Properties predicted by machine learning (not first-principles results).

compound  space group  system  theory  ionisation energy [eV]
(101) Zn2GaAgTe2S2 surface  I-42m  from the bulk band edges  ML-DFT-HSE06  5.8